Calculated results with some random noise added

When Ta incorporated on the Hf sublattice paired with Zr incorporated on the Hf sublattice in polar orthorhombic HfO₂ (space group Pca2₁, orthorhombic) is calculated with approximate DFT-HSE06, the association energy for (Ta_Hf–Zr_Hf)⁺ formed from Ta_Hf⁺ + Zr_Hf⁰ (positive means attraction) is 0.04 eV.
We ran approximate DFT-HSE06 on As incorporated on the Si sublattice paired with a vacancy on the C sublattice in 4H-SiC (space group P6₃mc, hexagonal) and found that its association energy for (As_Si–V_C)⁺ formed from As_Si⁺ + V_C⁰ (positive means attraction) is 1.3 eV.